Output of a DFT surrogate for possibly hypothetical materials

compound  symmetry  system  functional  remark  result
amorphous W16Se84  -  -  ML-DFT (r2SCAN)  a learned potential made the glass  DC dielectric constant 9.8
BAs(001) contacted by LaS  -  -  ML-r2SCAN with HSE06 band edges  this method failed a lab check  Schottky barrier height for electrons 1.58 eV
SnMgAc2O6  P2_1/c, no. 14  -  ML-DFT (r2SCAN)  -  compression modulus 148 GPa
Sr3Al3SiGe2H3  I-4  (100) surface  ML-DFT (r2SCAN)  -  ionisation energy 3.89 eV
Zr7GeO16  P2_1/m, no. 11  Ge_Zr + Zr_Ge antisite pair, charge: 0  ML-DFT (r2SCAN)  -  total energy change on exchanging the positions of two nearby atoms 1.60 eV
Al11O15N  P1  Te on N's site  ML-r2SCAN with HSE06 band edges  further charges may be stable  (1+/0) level relative to the valence band maximum 4.66 eV
Hf  Im-3m, no. 229  lanthanum dissolved at low concentration  ML-DFT (r2SCAN)  -  enthalpy of dissolution of the solute from its elemental form 1.18 eV
amorphous Ge19Si9Se72  -  -  an ML model of a learned potential  -  mass density 3.64 g/cc
amorphous Ga26Sb15Se59  -  -  an ML model of a learned potential  -  mass density 4.87 g/cc
Ba(110) on PbF2(111) (fluorite structure)  -  -  ML-r2SCAN+rVV10  this method failed a lab check  W_sep 1.43 J m-2
Ga2NiSe4  P-3m1, no. 164  -  ML-r2SCAN+rVV10  without LO-TO splitting  highest phonon wavenumber at q = 0 (without LO–TO splitting) 319 1/cm
Ni(001)/V2C(111) stack  -  -  ML-r2SCAN+rVV10  this method failed a lab check  W_sep 4.30 J m-2